amorphous Si-Zn-Ca-P-O (cation ratio Si:Zn:Ca:P = 44:25:17:14) was studied in ML-r2SCAN+rVV10 (remark: a learned potential made the glass), where its elastic modulus equals 65 GPa.

Bi_Ag in AgBiTe₂ in R-3m, No. 166 (at the defect's most favorable μ limit) was studied in ML-r2SCAN with HSE06 band edges (remark: further charges may be stable), where its formation energy with the Fermi level at midgap equals 0.41 eV.

Na₄LaInAt₂O₁₂ in P3m1, No. 156 was studied in ML-DFT (r2SCAN), where its hole effective mass equals 3.9 mₑ.

FePbSbO6 in P42nm was studied in ML-hybrid DFT (HSE06), where its ε_inf equals 4.97.